Estimates, from a fitted model

Columns: ML-estimated rigidity modulus [GPa]; ML-estimated elastic modulus [gigapascals]; ML-estimated average atomic volume [Å³]; ML-estimated highest zone-center phonon frequency [cm⁻¹]
MoC (molybdenum monocarbide) is 238 546 10.25 591
DyGeI$_{2}$Br$_{3}$ is 8.1 20.5 35.2 213
GdFeWO6 is 60 158 12.20 857
RbYAs$_{2}$ is 19.4 49.3 30.4 267
AlNiFe is 64 169 12.36 358
Sm2O2(PbN2) is 50.1 127 15.93 718
Co$_{4}$Ti$_{6}$SiN is 93 245 13.02 542
Al$_{0.5}$Pt$_{3.5}$ is 74 200 14.75 249
Fe$_{0.97}$Pd$_{0.03}$ is 75 198 11.99 312
Y$_{0.95}$Dy$_{0.05}$Fe$_{4}$Ge$_{2}$ is 57 152 14.75 312
VCo is 71 187 12.21 236
CdSPt is 30.0 81 18.38 281
F (Fm-3m) is 3.73 9.3 15.24 1083
Yb2C5O13 is 25.9 67 12.97 1839
Co$_{4}$Ta$_{2}$S$_{9}$ is 32.6 79 17.31 425
Bi$_{4}$Zr$_{3}$ is 35.9 93 25.9 207
Ti$_{0.9}$Ga$_{0.1}$ is 51 134 17.16 285
Bi$_{2}$Fe$_{2}$SrO$_{7}$ is 44.3 114 13.59 675
NdFe9.04Ga2.96 is 58 154 13.86 323
La$_{0.5}$Sr$_{0.475}$Ca$_{0.0248}$Ni$_{0.0003}$FeO$_{3}$ is 77 194 11.88 640
Sc$_{3}$Te$_{2}$As$_{2}$ is 36.7 91 23.9 275
Mn$_{0.25}$Ir$_{0.75}$F$_{4}$ is 13.3 33.6 13.35 734
Zr$_{2}$Al$_{0.14}$Sb$_{0.86}$C is 83 205 17.66 546
Zn$_{7}$CN$_{6}$ is 46.7 122 12.00 1505